Estimates, from a fitted model

For each compound: ML-estimated thermal conductivity [W/(m K)]; ML-estimated rigidity modulus [GPa]; ML-estimated enthalpy of formation ΔH_f [eV/atom]; ML-estimated polycrystalline bulk modulus [gigapascals]
Li9TlTe5 [R-3c] = 1.47 18 -1.0 25.8
BiLu2NaTe5 = 0.76 19 -1.0 36.3
LaMoO9Pr3 = 1.23 53 -3.3 115
Al5Bi3O12 = 5.4 71 -2.6 121
Br5CsPd2 = 0.84 6.4 -0.9 12.7
AsRhSc = 7.6 64 -1.2 139
LiBr0.95Cl0.05 [Fm-3m] = 1.40 16 -1.8 26.8
Ti0.97V0.03 = 18.3 45 -0.01 103
GeNaPS4 = 1.34 11 -0.63 19.5
CrGeSe3 = 2.78 22 -0.54 41.0
NaAg9Se5 = 0.237 13 -0.23 54
CaCo3F11 = 2.39 24 -2.5 34.6
Sn0.57Pb0.43S = 0.51 22 -0.53 38.9
Na0.94Li0.06LuW2O8 = 2.82 41 -2.7 116
HHoO5Se = 1.85 36 -2.0 81
OSeSrV = 3.14 43 -2.2 75
Zr3Ni3Bi4 [I-43d] = 2.98 54 -0.51 108
La0.95Yb0.05BO3 = 3.25 51 -3.4 120
HfZnP2 = 5.8 53 -0.9 96
GaGeSe3 = 1.88 19 -0.54 40.4
Ca2.6622Sr0.2958Mn0.003Fe0.099Ga1.94Si3O12 = 4.95 90 -3.1 157
Al0.45Ga0.55N = 40.9 120 -1.2 205
Eu3AlZn6As7 = 1.98 36 -0.78 58
Pt0.87Ir0.13O2 = 24.1 78 -0.63 241